Properties predicted by machine learning for possibly hypothetical materials (not simulated directly).

| formula | space group | system | method | remark | result |
|---|---|---|---|---|---|
| CsLu2F7 | P21/c | - | ML-r2SCAN+rVV10 | - | hole mass 20.9 m_e |
| Ta3La on amorphous ZrO2 | - | - | ML-r2SCAN meta-GGA | a learned potential made the glass | unrelaxed work of separation 2.95 J/m² |
| paulmooreite (Pb2As2O5) | - | (011)-oriented surface | ML-RPBE | - | adsorption energy of CH3 by RPBE 1.80 eV |
| Si8Se59S33 glass (at.%) | - | - | ML-r2SCAN+rVV10 | a learned potential made the glass | density 3.30 g/cm³ |